Machine-learning estimates, not calculations

According to estimated r2SCAN+rVV10, CuAu(101) on RuO2(110) (rutile structure) (remark: this method has passed no lab check, and failed one on pairs that react) has a work of separation of 1.52 J/m².
According to estimated r2SCAN+rVV10, KZnF3(110) [Pm-3m] covered by W(100) [Im-3m] (remark: this method failed a lab check: work of separation) has a work of separation of 1.64 J/m².
According to estimated r2SCAN+rVV10, VFeSb(110) [F-43m] covered by K2SnCl6(110) [Fm-3m] has a work of separation of 1.55 J/m².
At the estimated r2SCAN+rVV10 level, Cu2ZnGeS4(001) [I-42m] covered by Ba3SnO(100) [Pm-3m] (remark: this method failed a lab check: work of separation) shows a work of separation of 2.19 J/m².